Machine-learning estimates, not calculations

Q: What does surrogate HSE06 give for a complex of the Cu interstitial and the Hf_Al substitutional defect at nearest-neighbour separation in α-Al2O3?
A: The binding energy with pair and constituents neutral is 2.36 eV.